{"compound": "TlCoAlF6", "space_group": "Imma", "method": "ML-r2SCAN+U", "electron band mass [m_0]": 6.3}
{"compound": "HgPd2S6Sn2", "space_group": "#15", "method": "ML-r2SCAN+rVV10", "electron band mass [m_0]": 0.63}
{"compound": "Ba4Ga6O12Te", "space_group": "#217", "method": "ML-r²SCAN", "electron band mass [m_0]": 0.34}
{"compound": "Na3OBr", "space_group": "Pm-3m", "method": "ML-r²SCAN", "electron band mass [m_0]": 0.34}